Machine-learning estimates, not calculations

According to surrogate HSE06 hybrid DFT, La on Al's site next to interstitial Li in α-Al2O3 (R-3c) has an Eb for La(Al)⁰ + Li(i)⁻¹ ⇌ (La(Al)-Li(i))⁻¹ (positive = bound) of 0.82 eV.
At the ML-HSE06 hybrid DFT level, a silver atom occupying a zirconium lattice site neighboring interstitial iron in monoclinic HfZrO4 (Pc) (an ordered alloy) (remark: shallow levels aren't counted) shows an ε(-2/-3) − Ev of 4.28 eV.
According to ML-estimated HSE06 hybrid DFT, an arsenic atom occupying an indium lattice site neighboring interstitial fluorine in InP has an Eb for As(In)⁺² + F(i)⁻¹ ⇌ (As(In)-F(i))⁺¹ (positive = bound) of 0.92 eV.
According to ML-estimated HSE06 hybrid DFT, an antimony atom occupying a titanium lattice site neighboring interstitial chlorine in anatase TiO2 (I41/amd) (remark: shallow levels aren't counted) has an ε(+2/+1) − Ev of 2.62 eV.
According to ML-predicted HSE06 hybrid DFT, a silver atom occupying a silicon lattice site neighboring interstitial hydrogen in beta-Si3N4 (P63/m) has an Eb for Ag(Si)⁻² + H(i)⁺¹ ⇌ (Ag(Si)-H(i))⁻¹ (positive = bound) of 2.26 eV.
At the estimated HSE06 hybrid DFT level, a fluorine atom occupying a nitrogen lattice site neighboring a sulfur atom occupying a nitrogen lattice site in GaN shows an Eb for F(N)⁰ + S(N)⁺¹ ⇌ (F(N)-S(N))⁺¹ (positive = bound) of 0.69 eV.
At the ML-estimated HSE06 hybrid DFT level, Ga on Mg's site next to interstitial Mn in MgO (Fm-3m) shows an Eb for Ga(Mg)⁺¹ + Mn(i)⁺¹ ⇌ (Ga(Mg)-Mn(i))⁺² (positive = bound) of -0.14 eV.
At the surrogate HSE06 hybrid DFT level, Y on Hf's site next to interstitial N in HfO2 (Pca21) (remark: shallow levels aren't counted) shows an Ec − ε(0/-2) of 3.3 eV.
According to ML-estimated HSE06 hybrid DFT, a tin atom occupying an indium lattice site neighboring interstitial nitrogen in bixbyite In2O3 (Ia-3) has an Eb for EF at midgap (positive = bound) of -0.33 eV.
According to surrogate HSE06 hybrid DFT, a tellurium atom occupying a sulfur lattice site neighboring a titanium atom occupying a tungsten lattice site in tungstenite (WS2) (P63/mmc) has an Eb for Te(S)⁰ + Ti(W)⁻¹ ⇌ (Te(S)-Ti(W))⁻¹ (positive = bound) of 0.18 eV.
At the ML-predicted HSE06 hybrid DFT level, a silver atom occupying a germanium lattice site neighboring a titanium atom occupying a germanium lattice site in alpha-quartz GeO2 (P3121) shows an Eb for Ag(Ge)⁻¹ + Ti(Ge)⁰ ⇌ (Ag(Ge)-Ti(Ge))⁻¹ (positive = bound) of 0.57 eV.
According to surrogate HSE06 hybrid DFT, a lutetium substitutional neighboring a tin substitutional in cubic diamond (C) has an Eb for EF at midgap (positive = bound) of 2.41 eV.
At the ML-HSE06 hybrid DFT level, As on Ga's site next to Be on Ga's site in β-Ga2O3 (C2/m) shows an Eb for As(Ga)⁺² + Be(Ga)⁻¹ ⇌ (As(Ga)-Be(Ga))⁺¹ (positive = bound) of 0.98 eV.
According to ML-estimated HSE06 hybrid DFT, an arsenic atom occupying a carbon lattice site neighboring a sulfur atom occupying a carbon lattice site in 4H-SiC has an Eb for As(C)⁺¹ + S(C)⁺¹ ⇌ (As(C)-S(C))⁺² (positive = bound) of -0.47 eV.
According to ML-r2SCAN meta-GGA, vacancy-mediated hafnium diffusion on the aluminum sublattice in AlN (q = -2) has a migration barrier of 2.68 eV.
At the estimated HSE06 hybrid DFT level, arsenic on the gallium site neighboring interstitial chlorine in GaAs (remark: shallow levels aren't counted) shows an ε(+1/0) − Ev of 0.9 eV.